Surrogate-model predictions

| Compound | Functional | Remark | Work of separation [J/m²] |
|---|---|---|---|
| Pnma Pt2Ge3(100) on R-3m NaHoS2(0001) | estimated r2SCAN+rVV10 | this method failed a lab check: work of separation | 0.82 |
| orthorhombic YGe(001)/orthorhombic Nb$_{2}$C(100) interface | estimated r2SCAN+rVV10 | - | 2.6 |